Every entry in this file is a machine-learned estimate of what the listed functional would return, not a calculated or measured result. Some random noise has been added.

Here the relaxed separation work for an overlayer of Sn(100) on Mo-terminated Mo<sub>2</sub>B(001) (CuAl2 structure) with 2.2 atoms of C per square nanometre at the buried interface (remark: not checked against measurements) is given by surrogate r²SCAN as about 2.1 J m-2.
The surrogate r²SCAN data give the relaxed interfacial work of separation for the W(110)/TaN-terminated Ta<sub>2</sub>N(10-11) (ε-Fe2N structure) boundary decorated with a sheet density of 2.8e14 B atoms per cm² (remark: not checked against measurements) as about 3.5 J m-2.
The relaxed film-substrate work of separation that surrogate r2SCAN+rVV10 assigns to a film of Rh(111) on SiO<sub>2</sub>(111) (α-cristobalite structure) with B at a coverage of 1/2 ML at the interface (remark: this method failed a lab check: a work of adhesion's change between two substrates) is 1.27 J m-2.
If surrogate r²SCAN is used for Nb-terminated Nb<sub>2</sub>AlC(0001) (211 MAX structure) coated with Sn(100), with 1.1e15 Cl atoms per square centimetre at the boundary (remark: not checked against measurements), the resulting impurity-modified work of separation is 0.1 J m-2.
The surrogate r2SCAN+rVV10 functional places the film-substrate work of separation (including relaxation, with the impurity remaining on the surface where it is more stable) for the interface between Tl(0001) and TaN-terminated Ta<sub>2</sub>N(11-21) (ε-Fe2N structure) containing an amount of Si equivalent to 0.80 ML (remark: this method has passed no lab check, and failed one on pairs that react) at 0.6 J m-2.
The surrogate r2SCAN+rVV10 interfacial work of separation (both surfaces relaxed, impurity retained by the one that binds it more strongly) for Au(111) bonded to SiC(110) (zinc blende structure) with N at 0.92 monolayer coverage in between (remark: this method failed its lab check) is 0.4 J m-2.
